crystal  symmetry  theory  remark  result
a-Zn₀.₈Ge₀.₂O₀.₈₇N₀.₂₂/GaN stack  -  ML-r²SCAN with hybrid band edges  a learned potential made the glass; this method failed a lab check  conduction band step from GaN to Zn₀.₈Ge₀.₂O₀.₈₇N₀.₂₂ -0.28 eV
monoclinic CoPtS₄(111)  P2/m, monoclinic  ML-r2SCAN meta-GGA  -  r²SCAN adsorption energy of CO -0.91 eV
orthorhombic AlSi₄Sn₃S₄  Pmna, orthorhombic  ML-HSE06+D3  -  ΔH_f -0.39 eV atom⁻¹
tetragonal Ca₂Al₄Sn₃Ge  P4̄m2, tetragonal  ML-r2SCAN meta-GGA  -  plasma frequency 5.05 eV
InAs₀.₅P₀.₅/In₀.₉₃₇₅Ga₀.₀₆₂₅As heterojunction, strained to InP (001)  -  ML-HSE06 with spin–orbit coupling  this method failed a lab check  conduction band step from InAs₀.₅P₀.₅ to In₀.₉₃₇₅Ga₀.₀₆₂₅As -0.24 eV
amorphous Ge15Ga6As24Se55  -  ML-HSE06 hybrid DFT  a learned potential made the glass  predicted band gap E_g excluding band-tail states 2.12 eV
hexagonal CsZnSb  P6₃/mmc, hexagonal  ML-HSE06 hybrid DFT  -  predicted bandgap energy 1.05 eV
Ba3Eu2Ge3  Cmcm  ML-r2SCAN meta-GGA  -  bulk modulus B 27.1 GPa
monoclinic Pt₆BGa₄Al(001)  C2/m, monoclinic  ML-r2SCAN meta-GGA  -  work function Φ 4.67 eV
cubic Hf₂Ti₃Ir  P4₃32, cubic  ML-r²SCAN, quasi-harmonic to first order  -  average linear CTE at room temperature (r2SCAN) 7.0 ppm/°C
In2HfZrIr4  P4/mmm  ML-r²SCANh  -  ΔH_f -0.73 eV atom⁻¹
rhombohedral BaPoO₃(011̄2)  R3̄, rhombohedral  ML-r2SCAN meta-GGA  -  E_vac − E_VBM 4.14 eV